Surrogate-model predictions

crystal; symmetry; system; functional; remark; result
garnet Y3Al5O12; -; interstitial Br atoms in the +1 charge state; estimated HSE06; -; long-range migration barrier 1.13 eV
zinc-blende GaP; F-43m; Sr occupying one Ga site directly beside the O-on-P substitution; ML-estimated HSE06; shallow levels aren't counted; position of the -1/-2 level above the VBM 1.88 eV
monoclinic ZrO2; -; B_Zr-In_Zr pair; surrogate HSE06; -; pair binding energy at total charge +2 1.07 eV
2H-AlN; -; C_N-Ni_Al pair; estimated HSE06; shallow levels aren't counted; transition level for +2/0 relative to the VBM 1.09 eV
Ga2O3; C2/m; Pd_i, q = +2, β-phase; ML-r2SCAN; -; energy barrier for diffusion (excluding formation) 0.89 eV
hexagonal La2O3; -; nearest-neighbour pair of Cl substituting for O and the O interstitial; surrogate HSE06; -; defect-pair binding energy for Cl_O(-1) + O_i(-2) → Cl_O–O_i(-3) 0.57 eV
diamond (C); -; single Be interstitial paired with an extra O atom between lattice sites at nearest-neighbour distance; ML-estimated HSE06; -; energy gain upon Be_i(+1) + O_i(0) → Be_i–O_i(+1) 1.48 eV
bulk 2H-MoS2; -; substitutional O on the S sublattice paired with Si on the Mo site; ML-predicted HSE06; -; complex binding energy for total charge -2 0.22 eV